Predictions of a model fitted to DFT for real and hypothetical materials (not first-principles results):

At the ML-r2SCAN meta-GGA level, Sr$_3$Sc$_2$In$_6$Pb$_3$ (space group P4mm) shows a bulk modulus of 43.4 GPa.
At the ML-r²SCAN+U level, LuBZnFeO$_6$ (space group Pc) shows a bulk modulus of 166 GPa.